Machine-learning estimates, not calculations

At the ML-predicted DFT-r2SCAN level, diffusion of the Co_C-V_C complex in 4H-SiC (-2 charge state) shows a migration barrier of 3.5 eV.

At the estimated DFT-r2SCAN level, Nb migration by the interstitial mechanism in CdTe (F-43m) (zinc-blende, charge +2) shows a migration barrier of 1.13 eV.

According to estimated DFT-r2SCAN, interstitial vanadium diffusion in diamond-cubic C (+3 charge state) has a migration barrier of 2.31 eV.

At the ML-estimated DFT-r2SCAN level, Fe migration by the interstitial mechanism in ZrO2 (P42/nmc) (tetragonal, charge +3) shows a migration barrier of 2.22 eV.

At the surrogate DFT-r2SCAN level, P migration by the vacancy mechanism in ZnSe (F-43m) (zinc-blende, on Se's site, paired with a vacancy of Se, charge +1) shows a migration barrier of 1.63 eV.

According to estimated DFT-r2SCAN, Br_i migration in wurtzite GaN (+3 charge state) has a migration barrier of 1.35 eV.